orthorhombic NaBr·H2O (Cmcm, orthorhombic), native O interstitial; ML-DFT-HSE06 (remark: further charges may be stable); (+/0) defect level above the top of the valence band: 0.8 eV
tetragonal cadmium diphosphide (P43212, tetragonal), O-for-P substitution; ML-DD-RSH-CAM (remark: further charges may be stable); (+/0) defect level above the top of the valence band: 1.2 eV
Ba5Ta4O15 (P-3m1), Sr on Ba's site; ML-DD-RSH-CAM (remark: further charges may be stable); (+/0) defect level above the top of the valence band: 1.4 eV
Mg2Si2As3P (C2), O on P's site; ML-r²SCAN with HSE06 band edges (remark: further charges may be stable); (+/0) defect level above the top of the valence band: 0.9 eV
tetragonal Cd1 Cu2 Si1 Te4 (I-42m, tetragonal), Sc-for-Cu substitution; ML-DD-RSH-CAM (remark: further charges may be stable); (+/0) defect level above the top of the valence band: 1.2 eV
monoclinic Ba6 S7 (P21/m, monoclinic), Sr-for-S substitution; ML-DFT-HSE06 (remark: further charges may be stable); (+/0) defect level above the top of the valence band: 2.3 eV
tetragonal Al2 Cd1 Ge1 P4 (I-42m, tetragonal), P on the Al site; ML-DFT-HSE06 (remark: further charges may be stable); (+/0) defect level above the top of the valence band: 1.3 eV
triclinic C7H10Al3BrAsO12P3 (P-1, triclinic), vacant P site; ML-DD-RSH-CAM (remark: further charges may be stable); (+/0) defect level above the top of the valence band: 3.7 eV
WMoS4 (Amm2), As on S's site; ML-r²SCAN+rVV10 with HSE06 band edges (remark: further charges may be stable); (+/0) defect level above the top of the valence band: 0.0 eV
monoclinic As1 Ga2 La4 N5 (C2/c, monoclinic), N on the Ga site; ML-DD-RSH-CAM (remark: further charges may be stable); (+/0) defect level above the top of the valence band: 1.0 eV
orthorhombic Cd5 O3 Sb8 Se14 (I222, orthorhombic), interstitial Li; ML-DFT-HSE06 (remark: further charges may be stable); (+/0) defect level above the top of the valence band: 1.6 eV
hexagonal Ba3 N1 Sb1 (P63/mmc, hexagonal), Tm-for-Ba substitution; ML-DFT-HSE06 (remark: further charges may be stable; 4f levels left out); (+/0) defect level above the top of the valence band: 1.4 eV